Learned estimates of DFT results for real and hypothetical materials (not first-principles results)

* monoclinic Cs3Y2ScSe3S3 in Cm: ML-r2SCAN meta-GGA mean electron mass 0.62 electron masses
* monoclinic HfZrSn2O6 in P21/c: ML-r2SCAN meta-GGA mean electron mass 0.63 electron masses
* rhombohedral ZrSn2F8 in R3m: ML-r²SCAN+rVV10 mean electron mass 2.25 electron masses
* Ge20H16N14Ni in P-1: ML-r²SCAN+rVV10 mean electron mass 1.82 electron masses